ML-DFT-r2SCAN gives tetragonal Ca<sub>3</sub>Bi<sub>2</sub> (I4/mmm, No. 139) a bulk modulus B of 32.4 GPa.
ML-DFT-r2SCAN gives hexagonal FeRuGe (P-62m, No. 189) a bulk modulus B of 194 GPa.
ML-DFT-r2SCAN gives MgBaPtNi (F-43m) a bulk modulus B of 59 GPa.
ML-r2SCAN+rVV10 predicts that tetragonal GeSb<sub>6</sub>I<sub>2</sub> (I-4m2, No. 119) has a bulk modulus B of 24.1 GPa.